Rough figures, taken from calculations and perturbed at random

Formula	System	Functional	Energy of the +4/+2 transition above the valence band top [eV]
monoclinic HfO2	S on O's site next to Zr on Hf's site	approximate HSE06	0.48